Estimates, from a fitted model

For each compound: ML-estimated thermal conductivity k [W/(m K)]; ML-estimated formation enthalpy [eV atom⁻¹]; ML-estimated bulk modulus [GPa]; ML-estimated thermal expansion coefficient α [10⁻⁶ K⁻¹]; ML-estimated hardness [gigapascals]
Ba0.74Eu0.26Si2: 5.7 -0.49 44 12.2 4.5
GdCuSO: 2.1 -2.25 100 13.3 3.9
BaSiV2O8: 2.7 -2.81 62 8.1 6.3
CsRbTe: 0.77 -1.24 12 35.1 0.39
CdS3Sr2: 1.6 -1.85 54 13.5 2.1
NdZn3N3: 4.5 -0.61 140 10.5 8
InPt2S3: 6.9 -0.57 110 7.5 3.9
CuBiCl2O: 0.79 -1.02 51 16.3 1.3
Li0.77Ag0.23GaSe2: 1.7 -0.91 42 10.6 2.6
ZrS1.9O0.1: 5.5 -1.85 38 12.9 3.1
HfTl4Hg3Bi6Se16: 0.37 -0.42 38 16.9 0.68
YLi2AuF8: 1.6 -2.91 57 19.4 2.8
CsK2P (Fm-3m): 0.76 -0.41 19 38.6 0.78
Cd0.7Mn0.3Te: 1.7 -0.50 38 6.3 0.9
Tl3Bi2Br9: 0.27 -0.82 17 28.9 0.41
CoCl: 3.9 -0.71 30 22.9 1.3
NaSmTe2: 1.6 -1.51 30 19.4 1.3
Zr0.69Ta0.31NiSb: 5.1 -0.62 120 9.9 5.7
RbKI2: 1.5 -1.70 11 40.3 0.10
ScSr2CoO5: 3.1 -2.84 110 11.0 7.0
InClO: 6.3 -1.70 37 15.7 2.1
LiGeClO: 2.5 -1.67 26 21.2 1.9
Zn4BiB3O10: 1.9 -2.07 100 8.0 6.4
Ho2Mg6Se7S2: 1.6 -1.72 58 12.9 2.7
Mg0.85Sn0.15S: 1.6 -1.50 67 16.4 2.5
Ag2Bi4Te2Se4S: 0.33 -0.28 42 17.3 0.73
Si2Yb1.26Sc0.74O7: 4.2 -3.51 160 4.1 11
Zr0.69Ti0.31O2: 3.5 -3.60 160 8.2 9
TbBa4B3S10: 0.8 -1.68 38 14.6 2.5
Hf2Y2S7: 1.1 -2.06 79 10.8 4.2
Ba4DyIn2B3O13: 1.6 -2.94 100 9.9 5.9
Hg3Se2F2: 0.47 -0.89 40 27.4 0.9